Estimated by a model fitted to DFT

Formula, Functional, Remark, Work of separation [J/m²]
Fm-3m BaF2(111) on R-3m Ge4As2Te7(0001), surrogate r2SCAN+rVV10, -, 0.29
cubic Cu3TaSe4(110) covered by fluorite ThO2(110), surrogate r2SCAN+rVV10, -, 0.89
cubic Rb2Se(110) covered by rhombohedral NaHoS2(10-14), surrogate r2SCAN+rVV10, -, 0.48
thortveitite-type In2Si2O7(110) covered by cubic LaCd(111), surrogate r2SCAN+rVV10, this method failed a lab check: work of separation, 2.27
hexagonal Mg3BN3(10-10) covered by orthorhombic Zr2Se(100), surrogate r2SCAN+rVV10, this method failed a lab check: work of separation, 1.85
Fm-3m YP(100) on Fm-3m LiF(100), surrogate r2SCAN+rVV10, this method failed a lab check: work of separation, 0.47
Zn(0001) bonded to Ti-terminated PbTiO3(100), surrogate r2SCAN+rVV10, this method failed a lab check: a work of adhesion's change between two substrates, 0.69
hexagonal Ta2GaC(0001) covered by orthorhombic YGe(001), surrogate r2SCAN+rVV10, -, 3.16
cubic CdF2(110) covered by monoclinic Sr2Ru3O10(10-1), surrogate r2SCAN+rVV10, this method failed a lab check: work of separation, 1.19
tetragonal AgAlSe2(110) covered by hexagonal YGa2(10-11), surrogate r2SCAN+rVV10, this method failed a lab check: work of separation, 1.22
rhombohedral Ge4As2Te7(0001) covered by hexagonal CdSe(10-10), surrogate r2SCAN+rVV10, -, 0.37
rhombohedral B6As(0001) covered by hexagonal Pm(0001), surrogate r2SCAN+rVV10, this method failed a lab check: work of separation, 3.4
cubic CoO(100) covered by cubic BaNbO3(110), surrogate r2SCAN+rVV10, this method failed a lab check: work of separation, 1.04
P63/mmc MnAs(10-10) on Fm-3m PaAs(100), surrogate r2SCAN+rVV10, -, 1.49
orthorhombic LaYO3(001) covered by perovskite Ti3AlN(100), surrogate r2SCAN+rVV10, this method failed a lab check: work of separation, 1.82
rhombohedral MgCN2(01-12) covered by tetragonal MnAl(201), surrogate r2SCAN+rVV10, this method failed a lab check: work of separation, 0.63
cubic InAs(110) covered by hexagonal Hf(10-11), surrogate r2SCAN+rVV10, this method failed a lab check: work of separation, 2.33
Sr(001) bonded to Al-terminated Nb2AlC(0001), surrogate r2SCAN+rVV10, "this method has passed no lab check, and failed one on pairs that react", 1.55
Pnma ZrGe(110) on F-43m ZnSe(110), surrogate r2SCAN+rVV10, this method failed a lab check: work of separation, 1.1
orthorhombic IrSi(010) covered by orthorhombic Zr2Se(010), surrogate r2SCAN+rVV10, -, 3.44
tetragonal La2O2Te(101) covered by rhombohedral KSmS2(0001), surrogate r2SCAN+rVV10, -, 0.95
P6/mmm TaB2(10-12) on Pm-3m Fe4N(100), surrogate r2SCAN+rVV10, -, 5.38
orthorhombic Ir2Si(010) covered by hexagonal Hf(0001), surrogate r2SCAN+rVV10, -, 5.51
cubic KZnF3(110) covered by TiSi2(001) (Fddd), surrogate r2SCAN+rVV10, this method failed a lab check: work of separation, 1.28